# Learned estimates of DFT results for possibly hypothetical materials (not calculations)

Calculations on TiVGa2Ge8C in C2 with ML-DFT-r2SCAN yield a reflectivity at 650 nm of 57.5 %.
With ML-DFT-r2SCAN, we obtain for Mo2Ir7Pt7 in P4mm a vibrational free energy at 50 K of 25.2 meV per atom.
With ML-DFT-r2SCAN, we obtain for hexagonal Nb7DyO19 in P-6c2 a C44 of 52.5 GPa.
With ML-DFT-r2SCAN, we obtain for trigonal NpLiAlF6 in P-31c an estimated smallest direct gap of 1.30 eV.
With ML-r2SCAN+U and HSE06, we obtain for cubic Mn2La2O7 in Fd-3m an electronic dipole polarizability of 20.5 Å³ per formula unit.
Calculations on triclinic Al5La3O12 in P-1 with ML-DFT-r2SCAN yield a C44 of 72.7 GPa.
With ML-r2SCAN+rVV10, we obtain for monoclinic Zn3MgCs6Te7Se in P2_1 an electron mass parallel to the c-axis of 0.83 m0.
With ML-DFT-r2SCAN, we obtain for monoclinic Pd3CaP in Cm an absorption cross section per particle volume (C_abs/V) for a small sphere immersed in water, 400 to 700 nm of 18.9 μm²/μm³.
Calculations on monoclinic Ba2PdMo2O8 in C2/m with ML-DFT-r2SCAN yield a Debye characteristic temperature of 247 K.
Calculations on tetragonal IrZn17NbHf2 in P4 with ML-DFT-r2SCAN yield a C66 of 67.3 GPa.
With ML-r2SCAN+rVV10 with HSE06 band edges, we obtain for an As substitutional on Te (As_Te) in zinc-blende magnesium telluride (in the growth that favours it most) (remark: further charges may be stable) a defect formation energy ΔHD,q (q = -1, EF = EV) of 2.35 eV.
Calculations on rhombohedral ZnCuPt2Sc4 in R-3m with ML-DFT-r2SCAN yield a total DOS at the Fermi energy of 0.564 per eV per atom.